crystal  symmetry  method  remark  result
cesium rubidium plutonium fluoride (Cs2RbPu3F15)  #166  ML-r²SCAN  -  μ_0M_s 0.297 T
ZrO2-Al2O3-Y2O3 glass (molar ratio 75:20.6:4.4)  -  ML-r2SCAN+rVV10  a learned potential made the glass  average bond distance 2.064 Å
Ag6W3O20Te4  #15  ML-r²SCAN  -  energy separation ΔE to the next valence band 0.001 eV
strontium cadmium zinc selenide (SrCd23Zn6Se30)  #1  ML-HSEsol  -  magnetization M 0.000 μB per atom